Estimates, from a fitted model

For each compound: ML-estimated ε_0; ML-estimated thermal conductivity [W/(m K)]; ML-estimated atomic volume [Å³ per atom]
BaSi$_{4}$Se$_{9}$: 10, 0.78, 26.9
NaNdI$_{4}$O$_{12}$: 11, 0.97, 15.68
Ba1.92Nd0.04Sm0.034Ce0.006MgGe2O7: 9, 2.01, 16.17
Ca$_{0.92}$Fe$_{0.08}$Co$_{0.92}$Al$_{0.16}$Si$_{1.92}$O$_{6}$: 9, 3.84, 11.11
Ba$_{2}$AlTaO$_{6}$: 19, 4.49, 12.80
Rb$_{3}$HgBr$_{5}$: 6.8, 0.486, 37.0
Sr0.08Ca0.92MnO3: 40, 3.00, 10.48
YSBO$_{2}$: 9, 5.6, 17.26
Ga$_{1.72}$Y$_{0.28}$O$_{3}$: 14, 4.32, 10.89
Cu2TiO4: 17, 3.55, 10.76
Pb0.95In0.05O: 29, 1.70, 19.24
Ca$_{4}$TmAl$_{3}$S$_{10}$: 12, 1.13, 22.6
TaI$_{5}$ [P$\bar{1}$, no. 2]: 7.4, 0.71, 38.6
PrTiNb$_{4}$Cl$_{9}$O$_{9}$: 16, 1.25, 19.71
Co$_{5}$Ta$_{2.45}$Nb$_{1.55}$O$_{15}$: 21, 2.22, 11.07
Zn2AsBr: 10, 2.63, 24.7
Sr5Ta3.56V0.44O15: 32, 1.57, 13.32
CsRhMoWO$_{8}$ [I4$_{1}$/a, no. 88]: 9, 1.87, 17.03
NiTeMoO6: 13, 2.09, 12.79
Ho$_{2}$Li$_{3}$Al$_{3}$O$_{9}$: 13, 3.12, 10.32
K2Nb4Se4O19: 27, 1.66, 15.21
Cd$_{2}$Ti(SiO$_{4}$)$_{2}$: 19, 2.26, 11.82
Rh2TeO6: 11, 17.4, 10.85
Li$_{2}$ZnSiO$_{4}$: 6.8, 6.1, 10.25
Ba$_{1.92}$Nd$_{0.04}$Ce$_{0.04}$MgGe$_{1.5}$Si$_{0.5}$O$_{7}$: 9, 1.91, 15.66
CsSmNb2O7: 59, 1.08, 15.12
NbNdO6Ti: 35, 2.06, 12.72
K4NaSNO4: 7.1, 0.99, 18.12
KAs$_{2}$BrO$_{8}$: 9, 1.71, 15.31
Sr4ErB3O10: 10, 1.56, 13.47
Sr$_{3}$MnTa$_{2}$O$_{9}$: 31, 2.10, 13.17
Ba1.92NaYb0.0004Ce0.04Y0.0396Ge2O7: 10, 1.83, 16.36